Estimates, from a fitted model

ML-estimated band gap [eV]
Co2 Li7 O6 is 1.92
Hg3 Na2 Sn2 Te8 is 0.90
As2 Ce1 S7 Tl2 is 1.85
Hf1 S5 Se1 is 1.67
Na2Cu2Te0.9W0.1O6 is 2.17
Ba1 O6 Sr2 W1 is 3.67
S2 Sc2 Se2 Sr1 is 2.11
I12 Pb3 Rb4 Sn1 is 1.53
Ba0.76Co0.24O2 is 1.64
Cs1 H2 O8 Sc1 V2 is 3.19
Rb3Sb3P4S16 is 2.58
Cd4 Na10 S17 Sn4 is 2.58
Sm2Cu0.85Zn0.15O4 is 1.99
N1.99O0.01 is 8.07
La1 Li3 Sb2 is 0.57
Sn0.98Ba0.02S2 is 2.22